Crystal & Symmetry & System & Method & Remark & Result \\
\hline
Al2Ge2O7 & C2/c & Hf on Al's site, in the growth that favours it most & ML-r2SCAN with HSE06 band edges & further charges may be stable & formation energy with Fermi level in mid gap 0.5 eV \\
glassy FeZrSiB (atomic ratio Fe:Zr:Si:B = 10:5:75:10) & - & - & ML-r²SCAN & a learned potential made the glass; the modulus is about 15% above a fully relaxed glass's & Young's modulus 114 GPa \\
AsAuMn & F-43m, No. 216 & - & ML-r²SCAN & - & bulk modulus 92 GPa \\
glassy Si–Al–Zr–O (21.5 at.% Si, 8 at.% Al, 5.2 at.% Zr and 65.3 at.% O) & - & - & ML-r2SCAN+rVV10 & a learned potential made the glass & density 2.8 g/cm³ \\